Surrogate-model predictions

With estimated HSE06, we obtain for Au in place of one Si atom next to interstitial O in 4H-SiC in P63mc (remark: shallow levels aren't counted) a ε(-1/-2) − E_V of 2.16 eV. With ML-HSE06, we obtain for Mn on the Al site beside F replacing an O atom in rhombohedral LaAlO3 (remark: shallow levels aren't counted) a 0/-1 ionization level above the VBM of 4.55 eV. With ML-estimated HSE06, we obtain for a single Cl atom replacing As with the C-on-As substitution as its nearest neighbour in zinc-blende GaAs in F-43m (remark: shallow levels aren't counted) a ε(0/-1) above the valence band maximum of 1.21 eV. Calculations on P on Si's site next to interstitial Co in diamond cubic Si in Fd-3m with estimated HSE06 (remark: shallow levels aren't counted) yield a transition level above valence band (+1/0) of 0.85 eV.